Surrogate-model predictions (not calculations).

Calculations on Y2Ni4IrGe3 (P-4m2, tetragonal) with ML-DFT (r2SCAN) yield a shear modulus of 44 GPa.